Estimates for ideal, clean interfaces

formula  theory  remark  ideal work of separation (W_sep) [J/m^2]
Pmn21 WTe2(001) on P42/nmc HfO2(100)  ML-estimated r²SCAN+rVV10  this method failed a lab check: work of separation  0.41
TiH₂(101) on top of cubic SrZrO₃(100)  ML-estimated r²SCAN+rVV10  this method failed a lab check: work of separation  1.16